| Compound | Functional | Electron Schottky barrier [eV] |
|---|---|---|
| cadmium (0001)/hafnium oxide (210) (polar orthorhombic hafnia structure) interface | ML-r2SCAN+rVV10 with HSE06 band edges | 2.3 |
| Au(111) on Ta2O5(110) (B-type pentoxide structure) | ML-r2SCAN+rVV10 with HSE06 band edges | 2.7 |
| CuAu (101)/yttrium disilicate (110) (thortveitite structure) interface | ML-r2SCAN+rVV10 with HSE06 band edges | 2.9 |
| aluminum (111)/lanthanum scandate (001) (orthorhombic perovskite structure) interface | ML-r2SCAN+rVV10 with HSE06 band edges | 1.7 |
| rhenium (0001)/tantalum pentoxide (100) (B-type pentoxide structure) interface | ML-r2SCAN+rVV10 with HSE06 band edges | 1.1 |
| ruthenium aluminide (110)/magnesium titanate (0001) (ilmenite structure) interface | ML-r2SCAN+rVV10 with HSE06 band edges | 1.5 |
| Ti(0001) on MoO3(100) (molybdite structure) | ML-r2SCAN+rVV10 with HSE06 band edges | 0.5 |
| CoAl(110) on BN(110) (zinc blende structure) | ML-r2SCAN+rVV10 with HSE06 band edges | 3.1 |